These notes report only estimates from a machine-learned model of what the named methods would give, not calculations or measurements. Some random noise has been added.

For substitutional B on the Si site in the first coordination shell of La on the Ge sublattice in SiGe (F-43m), the ML-predicted HSE06 binding energy (energy released when two neutral defects form a neutral pair) is 1.1 eV.
Estimated neutral complex binding energy for one Cu atom in place of a host N atom directly beside the Pd interstitial in Si2N2O (ML-predicted HSE06): about 4.29 eV.
Our ML-predicted r2SCAN+rVV10 estimate of the relaxed work of adhesion for the Pt(111)/SnO2(110) (rutile structure) boundary decorated with H at an areal density of 12.4 nm^-2 (remark: this method failed a lab check: a work of adhesion's change between two substrates) is 0.6 J/m².
For a system consisting of the CuAu(101)/YB6(111) (calcium hexaboride structure) boundary decorated with 12.1 atoms of Cr per square nanometre (remark: this method has passed no lab check, and failed one on pairs that react), the ML-predicted r2SCAN+rVV10 relaxed work of separation (impurity left on the energetically preferred surface) is 3.3 J/m2.
Evaluating the segregation energy (energy change on moving the dopant from inside the semiconductor to its most stable interface site) for the PtGa2/SiGe(110) interface with an interstitial Na atom (remark: an idealized interface) with ML-predicted r2SCAN gives -1.96 eV.
With ML-predicted HSE06, the trapping energy (energy released when the neutral cluster binds one more neutral interstitial) for an interstitial Fe atom attached to a vacancy decorated with four In on adjacent substitutional sites in Si is about 1.6 eV.
Applied to a pair of adjacent defects in Ge (Fd-3m) comprising one Zr atom in place of a host Ge atom and Na at an interstitial site, ML-predicted HSE06 gives the defect binding energy (pair and separate parts all uncharged, positive means bound) as 0.7 eV.
Result for the H interstitial at the plane of contact between Cr (bcc) and Si(001) (remark: an idealized interface), ML-predicted r2SCAN level, interface segregation energy: about -1.20 eV.
